| Crystal | Space group | System | Theory | κ-weighted median phonon relaxation time [ps] |
|---|---|---|---|---|
| RbScTe₂ | #166 | 300 K | ML-r2SCAN+rVV10 | 9.2 |